Estimated by a model fitted to DFT

wurtzite AlN, vacancy of N next to interstitial Na by ML-predicted HSE06 (remark: shallow levels aren't counted) => +1/0 charge-state transition energy above the VBM 3.63 eV
monoclinic HfO2, nearest-neighbor pair of Ba on the Hf site and B on the Hf site by surrogate HSE06 => binding energy with pair and constituents neutral 2.32 eV
4H-SiC in P63mc, Mg at a site normally held by Si as a nearest neighbour of interstitial F by ML-predicted HSE06 => energy released by the reaction Mg_Si(0) + F_i(+1) → Mg_Si–F_i(+1) 1.86 eV
diamond cubic Si in Fd-3m, single O atom replacing Si immediately neighbouring an interstitial Cl atom by ML-HSE06 (remark: shallow levels aren't counted) => transition level above valence band (+1/0) 0.66 eV